Surrogate-model predictions

Pb (100) covered by hexagonal La (0001)
functional: estimated r²SCAN+rVV10
work of separation: 1.84 J/m²

Si (100) covered by ZrC (100)
functional: estimated r²SCAN+rVV10
remark: this method failed a lab check: work of separation
work of separation: 2.18 J/m²

TiAl (110) covered by YPd3 (110)
functional: estimated r²SCAN+rVV10
work of separation: 3.75 J/m²

ZrSi (111) covered by TiRu (110)
functional: estimated r²SCAN+rVV10
work of separation: 3.7 J/m²

Ti3Al (0001) covered by α-W (100)
functional: estimated r²SCAN+rVV10
work of separation: 5.13 J/m²

Ta3AlC2 (0001) covered by ScS (100)
functional: estimated r²SCAN+rVV10
work of separation: 2.33 J/m²

CsO (010) covered by Mg4Nb2O9 (0001)
functional: estimated r²SCAN+rVV10
work of separation: 1.19 J/m²

NbAs2 (10-1) covered by Ta2Ni (110)
functional: estimated r²SCAN+rVV10
work of separation: 3.63 J/m²

cubic BN (110) covered by CdZnTe2 (112) [zincblende (110)]
functional: estimated r²SCAN+rVV10
work of separation: 0.29 J/m²

P63/mmc Zr2InN(0001) on P4/nmm LaCuOS(001)
functional: estimated r²SCAN+rVV10
remark: this method failed a lab check: work of separation
work of separation: 2.65 J/m²

PdTe (10-11) covered by TaC (100)
functional: estimated r²SCAN+rVV10
work of separation: 1.47 J/m²

TiAl3 (112) covered by B13C2 (0001)
functional: estimated r²SCAN+rVV10
work of separation: 3.91 J/m²

Im-3m Cr(111) on Fd-3m LaRu2(111)
functional: estimated r²SCAN+rVV10
work of separation: 3.47 J/m²

I-42d CuGaSe2(110) on F-43m GaP(110)
functional: estimated r²SCAN+rVV10
work of separation: 1.56 J/m²

Ir (001)/BN (110) (zinc blende type)
functional: estimated r²SCAN+rVV10
remark: this method failed its lab check
work of separation: 2.48 J/m²

Fe3Al2Si3 (001) covered by PtSe2 (0001)
functional: estimated r²SCAN+rVV10
remark: this method failed a lab check: work of separation
work of separation: 1.4 J/m²

KDyS2 (0001) covered by Ti5Si4 (100)
functional: estimated r²SCAN+rVV10
remark: this method failed a lab check: work of separation
work of separation: 0.53 J/m²

Pm-3m RbGeI3(110) on F-43m ScNiSb(110)
functional: estimated r²SCAN+rVV10
work of separation: 1.27 J/m²

Fm-3m TbAs(100) on Pmmm KAuO2(010)
functional: estimated r²SCAN+rVV10
remark: this method failed a lab check: work of separation
work of separation: 0.32 J/m²

TaO2 (100) covered by tetragonal MoO2 (100)
functional: estimated r²SCAN+rVV10
work of separation: 1.48 J/m²

Cu3Au (111)/wurtzite-structured GaN (10−10)
functional: estimated r²SCAN+rVV10
remark: this method failed its lab check
work of separation: 1.81 J/m²

V2GaC (0001) covered by Ti3O (0001)
functional: estimated r²SCAN+rVV10
work of separation: 5.22 J/m²

Sr3V2O8 (01-12) covered by rhombohedral LaAlO3 (11-20)
functional: estimated r²SCAN+rVV10
work of separation: 1.29 J/m²

Si (111) covered by CuSe2 (010)
functional: estimated r²SCAN+rVV10
remark: this method failed a lab check: work of separation
work of separation: 1.76 J/m²

AlAs (110) covered by K2PdCl6 (110)
functional: estimated r²SCAN+rVV10
work of separation: 0.8 J/m²

hexagonal Co (10-11) covered by SrPd5 (11-21)
functional: estimated r²SCAN+rVV10
work of separation: 2.89 J/m²

Hf2N2S (01-11) covered by KF (100)
functional: estimated r²SCAN+rVV10
work of separation: 0.54 J/m²

K (100) covered by Ru5Si3 (010)
functional: estimated r²SCAN+rVV10
work of separation: 1.28 J/m²

InGaAs2 (112) [zincblende (110)] covered by cubic CdS (110)
functional: estimated r²SCAN+rVV10
work of separation: 1.3 J/m²

TiSi (210) covered by PtCoO2 (0001)
functional: estimated r²SCAN+rVV10
work of separation: 5.66 J/m²

CoSn2 (101) covered by WB (001)
functional: estimated r²SCAN+rVV10
work of separation: 2.38 J/m²

MgCl2 (0001) covered by Cu2SiS3 (010)
functional: estimated r²SCAN+rVV10
work of separation: 0.17 J/m²